Calculated results with some random noise added

* monoclinic Ga2O3, In on Ga's site next to S on O's site: approximate HSE06 binding energy (positive if they attract) (In_Ga(0) + S_O(+2) → In_Ga–S_O(+2)) 0.39 eV
* 4H-SiC, Ga on Si's site next to Ga on Si's site: approximate HSE06 binding energy (attraction positive) for Ga_Si(0) + Ga_Si(0) → Ga_Si–Ga_Si(0) 0.33 eV
* monoclinic HfO2, Lu replacing a Hf atom next to Zr replacing a Hf atom: approximate HSE06 binding energy of the complex formed via Lu_Hf(+1) + Zr_Hf(0) → Lu_Hf–Zr_Hf(+1) -0.29 eV
* wurtzite GaN, Sn on Ga's site next to a vacancy of Ga: approximate HSE06 transition level above valence band (-1/-2) 1.99 eV
* Al2O3, interstitial Ga atom, q = +1, θ-phase: approximate r2SCAN long-range migration barrier (along [0 1 0]) 0.3 eV